Estimates from a network trained on simulations for possibly hypothetical materials:

At the ML-r²SCAN level, a Be3Tl/ZrO2 stack (remark: a learned potential made the glass) shows a W_sep (unrelaxed) of 2.53 J/m2.
According to ML-r2SCAN+U, orthorhombic Ir4 Ni4 O24 Te3 W1 (space group Pmmm) has a shear modulus of elasticity of 91 GPa.